Estimates, from a fitted model

# ML-estimated band gap [eV]
InCuSe<sub>0.1</sub>S<sub>1.9</sub> (space group No. 122) | 1.43
titanium tungsten oxide (TiW<sub>2</sub>O<sub>6</sub>) | 0.44
magnesium molybdenum lead oxide (MgMoPb<sub>2</sub>O<sub>7</sub>) | 2.89
LiBrO<sub>2</sub> | 3.26
BaNd<sub>2</sub>Te<sub>5</sub>O<sub>14</sub> | 3.61
CsSb3Se5 | 1.29
Hf0.7Zr0.3NF | 2.93
Ba<sub>3</sub>InSe<sub>4</sub>Br | 2.84
Rb<sub>2</sub>Be<sub>3</sub>(GeS<sub>4</sub>)<sub>2</sub> | 3.44
Cd<sub>3</sub>F<sub>5</sub>LaSe<sub>2</sub> | 2.62
KYSiS<sub>4</sub> | 3.63
Rb2SnCl5.7Br0.3 | 4.10
LiAlSnS4 (space group Imma) | 2.51
SrGaGeH (space group No. 156) | 0.76
samarium terbium oxide (Sm<sub>0.04</sub>Tb<sub>1.96</sub>O<sub>3</sub>) (space group No. 36) | 4.77
BiI0.36O0.64 | 0.87